Neural-network predictions:

Crystal	Space group	Functional	Result
Cd(C5H3O2N2)(N3)	P2_1/c, monoclinic	ML-DFT-HSE06	high-frequency relative permittivity 2.9
La2N8Zn9	P2_13, cubic	ML-DFT-r2SCAN	high-frequency dielectric constant ε_∞ (r2SCAN) 9
AgAt4Ga	I-4, tetragonal	ML-DFT-r2SCAN	high-frequency relative permittivity 5.5
AsFrK2	P4_2, tetragonal	ML-DFT-r2SCAN	high-frequency relative permittivity 6.6